Estimates, from a fitted model

compound | ML-estimated formation enthalpy [eV/at.]
Ti₀.₆Zr₀.₄S₂: -1.55
Ho₅Sb₃: -1.10
Cs₂NaCrCl₆ (Fm3̄m): -2.00
NaTbO₂: -3.08
AgIn: -0.07
LuOF: -4.18
LaMg₂InH₁₀: -0.23
Na₃AsSe₄: -0.81
BaCd(SiO₃)₂: -2.90
Ca2PtO4 (Pbam): -2.29
Si3S5: -0.78
Na₃CrCl₆: -1.83
Nb₃Ge₂: -0.51
WMoO6: -2.06
NiSe₂O₅: -1.00
Cl₈O: -0.21
P₄IrOs: -0.64
Ni16Se7: -0.24
CeGa2Mo6Se14: -0.84
Cs2ReBr6 (Fm-3m): -1.28
Rb₄Na₂Y₂BrCl₁₃: -2.32
CsSmSe₃Cu₃S₂: -0.98
Gd₆Pd₇: -0.87
Ba₃O₄: -2.59
Co₂SiH₂O₅: -1.80
Pr₄As₃: -1.44
O16Sm4Zr5: -3.83
Nb₁₃N₉: -1.04
BaAg₂O₂: -1.30
K₂PbCl₆: -1.51
CsH₂BrO: -1.42
Mg₂GeH₂O₅ (Imm2): -2.22